# Neural-network predictions for materials that may not exist (not simulated directly)

Formula & Theory & Remark & ε$_{s}$ \\
\hline
amorphous Zr81Si10Ta9 oxide & ML-DFT-r2SCAN & a learned potential made the glass & 21.1 \\
amorphous As6Te63Se31 & ML-DFT-r2SCAN & a learned potential made the glass & 28.5 \\